ML estimates for materials that may not exist (not calculations):

[ML-r2SCAN+rVV10] GeTa2N4 in P2_1/c, monoclinic, (001) face: ionization energy = 5.50 eV
[ML-r²SCAN] Sm2Th2TeO10 in R-3m, (10-17) surface (remark: 4f levels left out): ionization energy = 6.14 eV
[ML-r²SCAN] CaZn2Ge3As2P4 in Fdd2, (101) surface: ionization energy = 4.90 eV
[ML-r2SCAN+rVV10] CuBiP2S6 in P-1, (111) surface: ionization energy = 5.76 eV
[ML-r2SCAN+rVV10] C5H8N4O in P2_1/c, monoclinic, (001) face: ionization energy = 5.96 eV
[ML-r²SCAN] CaGaO2 in R-3m, rhombohedral, (10-14) face: ionization energy = 3.49 eV
[ML-r2SCAN+rVV10] DyFeO3 in R3c, rhombohedral, (10-14) face (remark: 4f levels left out): ionization energy = 5.57 eV
[ML-r²SCAN] Li2Te in Fm-3m, (210) surface: ionization energy = 5.05 eV
[ML-r²SCAN] Ba2InGaS5 in Cmc2_1, orthorhombic, (010) face: ionization energy = 5.73 eV
[ML-r²SCAN] Ag2HgSiSe3Te in Pmn21, (010) surface: ionization energy = 5.25 eV
[ML-r²SCAN] litidionite (KNaCuSi4O10), (-111) face: ionization energy = 5.56 eV
[ML-r²SCAN] VRe2O9 in Cmc2_1, orthorhombic, (100) face: ionization energy = 7.43 eV
[ML-r²SCAN] Ca2HfO4 in C2/m, monoclinic, (001) face: ionization energy = 5.62 eV
[ML-r²SCAN] BaYCuO3 in P2/c, monoclinic, (001) face: ionization energy = 3.34 eV
[ML-r2SCAN+rVV10] K4NiBr6 in R-3c, rhombohedral, (11-26) face: ionization energy = 5.40 eV
[ML-r2SCAN+U] CeNbO4 in C2/c, monoclinic, (100) face: ionization energy = 3.71 eV
[ML-r²SCAN] SrBeBiH in P3m1, (11-20) surface: ionization energy = 4.12 eV
[ML-r²SCAN] Sc3AsS3 in I4132, (100) surface: ionization energy = 5.08 eV
[ML-r2SCAN+rVV10] Y(O2)(OH)·3H2O in P2_1/m, monoclinic, (10-1) face: ionization energy = 5.85 eV
[ML-r²SCAN] TlLaOSe in F-43m, cubic, (100) face: ionization energy = 4.49 eV
[ML-r²SCAN] AgAlMo2O8 in C2/c, monoclinic, (11-1) face: ionization energy = 7.00 eV
[ML-r2SCAN+U] Ti3O4(SO4)2 in Cccm, orthorhombic, (001) face: ionization energy = 8.28 eV
[ML-r2SCAN+rVV10] Li2CaSiS4 in I-42m, tetragonal, (102) face: ionization energy = 5.67 eV
[ML-r²SCAN] Cd5In2Sn5O18 in P2_1/m, monoclinic, (111) face: ionization energy = 6.64 eV
[ML-r²SCAN] MgCN2 in I-42d, tetragonal, (100) face: ionization energy = 5.60 eV
[ML-r²SCAN] Ra2InRuO6 in Fm-3m, cubic, (110) face: ionization energy = 5.11 eV
[ML-r²SCAN] AgCoMnO4 in Pmmn, orthorhombic, (010) face: ionization energy = 4.22 eV
[ML-PBEsol] Cu2MgGeTe4 in I-42m, tetragonal, (001) face: ionization energy = 4.89 eV
[ML-r²SCAN] Sr6CaCd2Sn2O13 in P-3m1, trigonal, (11-22) face: ionization energy = 4.18 eV
[ML-r2SCAN+rVV10] Sb2SSe2 in C2/m, monoclinic, (100) face: ionization energy = 5.39 eV
[ML-r2SCAN+rVV10] CsAuS2 in I-42d, (001) surface: ionization energy = 3.58 eV
[ML-r2SCAN+rVV10] C6Br6 in P2_1/c, monoclinic, (101) face: ionization energy = 6.43 eV